Approximate values from a learned model for possibly hypothetical materials.

crystal & space group & theory & result \\
\hline
KNaZrCl4 & P-1 & ML-r²SCAN+rVV10 & hole mass 4.4 m_e \\
Th$_{4}$Pt$_{3}$AuCdBi & Pm & ML-DFT (r2SCAN) & mean linear thermal expansion at 300 K 9.9 ppm/K \\
Pd7SbP2 & P-6m2 & ML-DFT (r2SCAN) & plasma frequency 4.22 eV \\
CrRh5Ga4 & Pmmm & ML-DFT (r2SCAN) & bulk modulus 205 GPa \\